These calculated values have been blurred a little, so none is exact.

Next is diffusion of the Mo(Ir)-V(Ir) complex in iridium, where approximate DFT-r2SCAN puts the activation energy of diffusion at 4.68 eV.
The value we adopt for the approximate DFT-r2SCAN activation energy of diffusion of Si migration by the vacancy mechanism in Nb (Im-3m, bcc, on Nb's site, paired with a vacancy of Nb) is 3.21 eV.
Next is diffusion of the Mo(Rh)-V(Rh) complex in elemental rhodium, where approximate DFT-r2SCAN puts the activation energy of diffusion at about 3.5 eV.
At the approximate DFT-r2SCAN level, the activation energy of diffusion for diffusion of the Mo(Ir)-V(Ir) complex in iridium is about 4.01 eV.
Our approximate DFT-r2SCAN estimate of the activation energy of diffusion for Ta migration by the vacancy mechanism in Ru (P63/mmc, hcp, on Ru's site, paired with a vacancy of Ru) is 4.81 eV.
